# ML estimates for possibly hypothetical materials (not calculations)

With ML-r²SCAN+rVV10, we obtain for Mg5Sn2Se3I8 (space group P-3m1) an electron effective mass m* of 0.41 m_0.
Calculations on yttrium aluminum silicide (Y2AlSi) (space group Pmc2_1) with ML-r2SCAN yield a bare plasma frequency ωpl of 2.87 eV.
With ML-r2SCAN, we obtain for lanthanum platinum gallium antimonide (La2Pt4Ga3Sb) (space group P-4m2) a shear modulus of elasticity of 25.1 GPa.
Calculations on Sc4Si2N (space group Pbam) with ML-r2SCAN yield a ΔEf of -1.06 eV atom⁻¹.
With ML-r²SCAN with HSE06 band edges, we obtain for a substitutional Br impurity at the O site in lead zirconium titanium oxide (Pb4ZrTi3O12) (space group I4mm) (remark: further charges may be stable) an ε(+/0) − Ev of 2.86 eV.
With ML-PBEsol, we obtain for a (012) slab of Y-Rh-Zn compound YRh2Zn3 (space group Cmcm) an E_vac − EF of 4.00 eV.
With ML-r²SCAN+rVV10, we obtain for amorphous Na92Mo8 oxynitride with 35% N (remark: a learned potential made the glass) a mass density (ρ) of 2.92 g/cc.
With ML-r²SCAN+rVV10, we obtain for BaNb2Os2 (space group P-3m1) an estimated band gap of 0.00 eV.
Calculations on the PbHfO3/SrxPb1−xZrO3 (x = 0.5) heterojunction, coherently strained to (001)-oriented SrHfO3 with an ML model of a dielectric-dependent hybrid+SOC (remark: this method failed a lab check) yield a valence band discontinuity ΔEv (positive if higher in PbHfO3) of -0.06 eV.
Calculations on two-layer Zr2SnPTe2 with ML-r²SCAN+rVV10 (remark: this method failed a lab check) yield a work of adhesion of 0.405 J/m^2.
With ML-r²SCAN+rVV10, we obtain for KTaSiS5 (space group P-1) (temperature: 300) a κL (avg., isotopically pure, 300 K, r2SCAN-BTE) of 1.24 W/m-K.
With ML-r²SCAN+U+rVV10, we obtain for Ni3CoFeRuO8 (space group P-1) an estimated band gap of 0.46 eV.
With ML-r²SCAN+U and HSE06, we obtain for vanadium technetium molybdenum oxide (V3Tc2Mo2O20) (space group Cmc2_1) an ε(0) of 14.5.
With ML-r²SCAN+rVV10, we obtain for the (021) surface of Bi8PdO8I12 (space group C2/m) a surface energy of 0.31 J/m^2.
With ML-r2SCAN, we obtain for chromium niobium telluride (CrNb2Te4) (space group P-3m1) an estimated band gap of 0.00 eV.
With an ML model of the study of a defect (r²SCAN, against HSE06's band edges), we obtain for substitutional Ga in Si (space group Fd-3m) (remark: further charges may be stable) a ΔHf of the defect at EF = E_VBM + Eg/2 in its most favorable growth limit of 0.55 eV.
Calculations on the Sr-Pd-Ag compound Sr2Pd3Ag (space group Imma) with ML-r2SCAN yield a ΔEf of -0.56 eV atom⁻¹.
With ML-r²SCAN+rVV10 with HSE06 band edges, we obtain for rhombohedral Sb(0001) on top of hexagonal SrAgP(0001) (remark: this method failed a lab check) an Ec − EF at the interface of 1.05 eV.
With ML-r²SCAN with HSE06 band edges, we obtain for an interstitial O atom in magnesium zinc sulfide (MgZn3S4) (space group P-43m) (in the growth environment that most promotes this defect) (remark: further charges may be stable) a defect formation energy with EF halfway between the VBM and CBM of 2.27 eV.
With ML-r²SCAN with HSE06 band edges, we obtain for a substitutional O impurity at the N site in yttrium scandium nitride (Y5ScN6) (space group C2/m) (remark: further charges may be stable) an ε(+/0) − Ev of 1.09 eV.
With ML-r2SCAN, we obtain for amorphous Fe65P14B16Co5 (remark: a learned potential made the glass) a formation energy per atom (E_form) of -0.09 eV atom⁻¹.
Calculations on an α-GaGeTe(0001)/cubic Cu3TaS4(110) stack with ML-r²SCAN+rVV10 with HSE06 band edges yield a valence band discontinuity ΔEv (positive if higher in GaGeTe) of 0.38 eV.
With ML-r²SCAN+U, we obtain for MnInCu2Mo3O11 (space group P21/c) (at 300 K) a lattice contribution to thermal conductivity in the isotopically pure limit of 2.06 W/m-K.
Calculations on gallium platinum iridium germanide (GaPt2IrGe6) (space group Pbcn) with ML-HSE06 yield an estimated band gap of 0.00 eV.
With ML-HSE06, we obtain for CoGe2F6 (space group C2/c) an estimated band gap of 4.82 eV.
Calculations on two-layer YCI with ML-r²SCAN+rVV10 (remark: this method failed a lab check) yield a work of adhesion of 0.238 J/m^2.
With ML-HSE06, we obtain for the (10-2) surface of SbAs3Se6 (space group P21/m) (from the bulk band edges) an ionization potential of 5.19 eV.
Calculations on the (001) surface of Na2PdAl4Si2 (space group I4/mmm) with ML-r2SCAN yield a surface energy of 0.23 J/m^2.
With ML-HSE06, we obtain for a substitutional As impurity at the S site in Mg3Se2S (space group Cc) (remark: further charges may be stable) an ε(0/−) − Ev of 1.74 eV.
Calculations on Mg6Zn2Sn2GeO12 (space group P2_1) with ML-r²SCAN+rVV10 yield a bulk modulus K of 85 GPa.
With ML-r2SCAN, we obtain for Ti4Mo3Ir (space group Pmmm) a bulk modulus K of 196 GPa.
With ML-r²SCAN+rVV10, we obtain for amorphous 25Bi2O3-40ZrO2-35TeO2 (mol%) (remark: a learned potential made the glass) a mass density (ρ) of 6.53 g/cc.